Estimated by a model fitted to DFT

bixbyite Y2O3, Ba(Y) diffusing via V(Y), q = -4 by ML-predicted r2SCAN → migration barrier 2.65 eV
BeO, interstitial Ru atoms in charge state 0, wurtzite by ML-r2SCAN → migration barrier 1.03 eV
BAs in F-43m, Ni atom at an interstitial site in charge state +2, zinc-blende by estimated r2SCAN → rate-limiting migration barrier 1.61 eV
Al2O3, diffusing Cr interstitials [+2], corundum by ML-r2SCAN → kinetic barrier to long-range diffusion 3.93 eV
zinc-blende ZnTe, Au_i^-1 by surrogate r2SCAN → activation energy for migration 0.7 eV
SiC in P63mc, Mn migration by the interstitial mechanism, 4H, charge +1 by ML-estimated r2SCAN → migration energy 3.27 eV
zinc-blende GaAs, Cl substituting As and migrating via a As vacancy [-1] by surrogate r2SCAN → rate-limiting migration barrier 2.77 eV
Si3N4 in P63/m, migration of interstitial Zn, β-phase, charge +2 by surrogate r2SCAN → activation energy for migration 0.03 eV
LiTaO3, Ru_i with charge +1, rhombohedral by ML-r2SCAN → migration barrier 1.92 eV
bixbyite Sc2O3, S_O–V_O pair [-2] by estimated r2SCAN → long-range migration barrier 3.34 eV
zircon, ZrSiO4, Ge_i^+4 by estimated r2SCAN → hopping barrier for long-range diffusion 1.08 eV
AlAs, mobile interstitial Ge carrying total charge +4, zinc-blende by ML-estimated r2SCAN → hopping barrier for long-range diffusion 1.98 eV